Approximate values from a learned model for materials that may not exist (not simulated directly).

We ran ML-r²SCAN+rVV10 with HSE06 band edges on a cubic SrF2(111)/chalcopyrite CuBS2(110) heterostructure and found that its hole barrier from the film into the substrate is -4.2 eV.

We ran ML-r²SCAN+rVV10 with HSE06 band edges on an orthorhombic CaZrO3(010)/fergusonite GdNbO4(010) heterostructure (remark: 4f levels left out) and found that its hole barrier from the film into the substrate is 0.8 eV.

When a hexagonal Si3N4(11-20)/cubic PbS(100) heterostructure is calculated with ML-r²SCAN+rVV10 with HSE06 band edges, the hole barrier from the film into the substrate is -2.1 eV.

When a rhombohedral NiTiO3(0001)/trigonal CaCd2Sb2(0001) heterostructure is calculated with ML-r²SCAN+rVV10 with HSE06 band edges, the hole barrier from the film into the substrate is -2.8 eV.

When a tetragonal HfO2(100)/rhombohedral RbLaSe2(0001) heterostructure is calculated with ML-r²SCAN+rVV10 with HSE06 band edges, the hole barrier from the film into the substrate is -3.9 eV.

We ran ML-r²SCAN+rVV10 with HSE06 band edges on a monoclinic LaTaO4(001)/tetragonal CaMoO4(001) heterostructure and found that its hole barrier from the film into the substrate is 1.0 eV.

When a tetragonal ZnSnP2(110)/cubic SrSe(100) heterostructure is calculated with ML-r²SCAN+rVV10 with HSE06 band edges, the hole barrier from the film into the substrate is 0.6 eV.

We ran ML-r²SCAN+rVV10 with HSE06 band edges on an orthorhombic GeSe(100)/monoclinic Te2O5(001) heterostructure and found that its hole barrier from the film into the substrate is 2.9 eV.

When P-31m Li2ZrF6(10-10) on F-43m CdTe(110) is calculated with ML-r²SCAN+rVV10 with HSE06 band edges, the hole barrier from the film into the substrate is -5.4 eV.

We ran ML-r²SCAN+rVV10 with HSE06 band edges on a rock-salt CdO(100)/orthorhombic BaSiO3(001) heterostructure and found that its hole barrier from the film into the substrate is 1.5 eV.

We ran ML-r²SCAN+rVV10 with HSE06 band edges on Fm-3m KBr(100) on I-42d CuGaSe2(110) and found that its hole barrier from the film into the substrate is -2.0 eV.

When a rhombohedral BaSnF6(10-10)/tetragonal BaTiO3(100) heterostructure is calculated with ML-r²SCAN+rVV10 with HSE06 band edges, the hole barrier from the film into the substrate is -3.6 eV.

When Fm-3m ZrO2(110) on R-3m YOF(0001) is calculated with ML-r²SCAN+rVV10 with HSE06 band edges, the hole barrier from the film into the substrate is 0.9 eV.

We ran ML-r²SCAN+rVV10 with HSE06 band edges on an orthorhombic BaTiO3(100)/rhombohedral BaTiO3(11-20) heterostructure and found that its hole barrier from the film into the substrate is 0.4 eV.

We ran ML-r²SCAN+rVV10 with HSE06 band edges on a rhombohedral LaAlO3(01-12)/tetragonal InGaAs2(100) [zincblende (110)] heterostructure, fit 3 and found that its hole barrier from the film into the substrate is -2.5 eV.

We ran ML-r²SCAN+rVV10 with HSE06 band edges on a zinc-blende ZnTe(110)/tetragonal CuGaS2(101) heterostructure and found that its hole barrier from the film into the substrate is 0.3 eV.

We ran ML-r²SCAN+rVV10 with HSE06 band edges on an orthorhombic Mg2SiO4(010)/cubic CaSe(100) heterostructure and found that its hole barrier from the film into the substrate is -2.8 eV.

We ran ML-r²SCAN+rVV10 with HSE06 band edges on a trigonal MgCl2(0001)/orthorhombic Ba2PdF6(100) heterostructure and found that its hole barrier from the film into the substrate is -1.4 eV.

We ran ML-r²SCAN+rVV10 with HSE06 band edges on Pnma GdScO3(100) on R3m InSe(0001) (remark: 4f levels left out) and found that its hole barrier from the film into the substrate is -1.2 eV.

When an orthorhombic MgSiN2(120)/CuInSr2(110) (I-42d) heterostructure is calculated with ML-r²SCAN+rVV10 with HSE06 band edges, the hole barrier from the film into the substrate is -2.2 eV.

When a monoclinic Y2GeO5(10-1)/hexagonal CdSe(10-10) heterostructure is calculated with ML-r²SCAN+rVV10 with HSE06 band edges, the hole barrier from the film into the substrate is -2.3 eV.

When a tetragonal CaO2(001)/wurtzite-derived Zn2PN3(100) heterostructure is calculated with ML-r²SCAN+rVV10 with HSE06 band edges, the hole barrier from the film into the substrate is -1.2 eV.

When a SnSe(010) (Cmcm)/matlockite-type PbBrF(001) heterostructure is calculated with ML-r²SCAN+rVV10 with HSE06 band edges, the hole barrier from the film into the substrate is 3.2 eV.

We ran ML-r²SCAN+rVV10 with HSE06 band edges on a rhombohedral BaSnF6(01-12)/tetragonal AgAlSe2(101) heterostructure and found that its hole barrier from the film into the substrate is -5.4 eV.